Surrogate-model predictions

HfO2 (Pca21), La on Hf's site next to W on Hf's site by ML-estimated HSE06 => binding energy of the complex formed via La_Hf(-1) + W_Hf(-3) → La_Hf–W_Hf(-4) -0.02 eV
MgO (Fm-3m), extra, interstitial Cu atom next to a Na atom at an interstitial site by ML-HSE06 => binding energy (positive if they attract) (Cu_i(+1) + Na_i(+1) → Cu_i–Na_i(+2)) -0.21 eV
crystalline InGaZnO4, with Ga and Zn ordered in rows, vacancy of Zn next to interstitial K by estimated HSE06 => pair binding energy (v_Zn(0) + K_i(+1) → v_Zn–K_i(+1)) 1.23 eV
rutile SnO2, nearest-neighbour pair of one B atom in place of a host Sn atom and a single S atom replacing O by surrogate HSE06 => binding energy of the pair in charge state +1 2.54 eV
zinc-blende InP, Cd_In-Ti_In complex by ML-HSE06 => binding energy for all-neutral constituents 1.37 eV
alpha-Al2O3 (R-3c), substitutional Nb on the Al site and the O_i defect side by side by ML-HSE06 => E_B (neutral) 3.54 eV
wurtzite GaN, single H interstitial in the first coordination shell of Mg occupying one Ga site by estimated HSE06 => E_B (neutral) 4.18 eV
In0.5Ga0.5As, with In and Ga in alternate (001) planes (the real alloy is mostly random), Cl_As-V_As complex by estimated HSE06 => charge-conserving binding energy for Cl_As(+1) + v_As(+1) → Cl_As–v_As(+2) 0.04 eV
alpha-Ge, silicon substituting for germanium next to an extra, interstitial germanium atom by ML-estimated HSE06 => charge-neutral pair binding energy 0.41 eV
cubic GaAs, O_As-Fe_i pair by surrogate HSE06 => binding energy for all-neutral constituents 0.81 eV
SiGe, ordered as zinc blende (the real alloy is random), first-neighbour pair formed by one S atom in place of a host Ge atom and the Fe interstitial by ML-predicted HSE06 => Fermi-level-dependent binding energy at the valence band's top -0.33 eV
monoclinic ZrO2, substitutional Mo on the Zr sublattice paired with a Zr atom at an interstitial site by estimated HSE06 => binding energy for Mo_Zr(0) + Zr_i(+3) → Mo_Zr–Zr_i(+3) 0.81 eV
cubic Y2O3 (Ia-3), Mg atom occupying an Y site next to substitutional Sc on the Y sublattice by ML-estimated HSE06 => binding energy with pair and constituents neutral 0.19 eV
wurtzite ZnO (P63mc), first-neighbour pair formed by interstitial Li and Mo at a site normally held by Zn by surrogate HSE06 => binding energy (positive if they attract) (Mo_Zn(+1) + Li_i(+1) + e⁻ → Mo_Zn–Li_i(+1)) -0.14 eV
4H-SiC, As on the Si site next to Ga at a C site by surrogate HSE06 => charge-conserving binding energy for As_Si(+1) + Ga_C(+1) → As_Si–Ga_C(+2) 0.16 eV
2H-WSe2, Cl_i defect and the Ti-on-W substitution on neighbouring sites by ML-predicted HSE06 => fixed-charge binding energy for Ti_W(-1) + Cl_i(+1) → Ti_W–Cl_i(0) 1.07 eV
ZrSiO4 (I41/amd), Y substituting for Zr in the first coordination shell of the Ge-on-Zr substitution by ML-predicted HSE06 => binding energy for Ge_Zr(+1) + Y_Zr(0) → Ge_Zr–Y_Zr(+1) 0.29 eV
BN (F-43m), Li occupying one B site adjacent to the Mg-on-B substitution by estimated HSE06 => binding energy of the -3 complex -1.56 eV
alpha-quartz GeO2 (P3121), I on O's site next to Ti on Ge's site by surrogate HSE06 => energy lowering upon pairing, I_O(0) + Ti_Ge(0) → I_O–Ti_Ge(0) 0.49 eV
hexagonal La2O3, Re on La's site next to interstitial Na by ML-HSE06 => binding energy (attraction positive) for Re_La(0) + Na_i(+1) → Re_La–Na_i(+1) 0.34 eV
Hf0.5Zr0.5O2 in hafnia's polar orthorhombic form, with Hf and Zr in alternate (001) planes, complex of N on the O sublattice and one P atom in place of a host Hf atom at nearest-neighbour separation by surrogate HSE06 => binding energy of the +2 complex 1.17 eV
bixbyite In2O3 (Ia-3), Mo on In's site next to S on O's site by surrogate HSE06 => binding energy of the complex formed via Mo_In(+3) + S_O(+2) → Mo_In–S_O(+5) -1.63 eV
β-Si3N4, Li on Si's site next to Mg on Si's site by ML-estimated HSE06 => binding energy (attraction positive) for Li_Si(-1) + Mg_Si(-1) → Li_Si–Mg_Si(-2) 0.51 eV
β-Ga2O3, interstitial Co next to interstitial Ga by surrogate HSE06 => binding energy with the Fermi level at the conduction band's bottom 0.18 eV